Estimates, from a fitted model

Columns: ML-estimated Debye temperature θ_D [kelvin]; ML-estimated formation enthalpy [eV/atom]; ML-estimated melting temperature [kelvin]; ML-estimated thermal conductivity [W/(m K)]
CaMn2Gd2, 200 -0.05 1120 2.23
Co4YSb12, 300 -0.25 1217 3.74
Sr2CuTe0.47W0.53O6, 390 -2.35 1812 2.13
Pd3Mn2, 320 -0.38 1629 45.2
Eu1.96Gd0.04Ir2O7, 370 -2.14 1889 4.96
AlKSi (P4/nmm, No. 129), 350 -0.21 1104 5.3
Bi2CoSe4 (C2/m, No. 12), 160 -0.34 984 0.97
Fe2Ba, 180 0.20 1084 5.4